Neural-network predictions for known or invented materials (not simulated directly)

Formula & Space group & Case & Theory & Result \\
\hline
orthorhombic CoCu2O3 & Pmmn, #59 & (100) facet & ML-DFT-r2SCAN & surface formation energy 0.9 J m-2 \\
orthorhombic Zn3Ba2Si & Fmmm, #69 & (110) facet & ML-DFT-r2SCAN & E_vac − EF 2.8 eV \\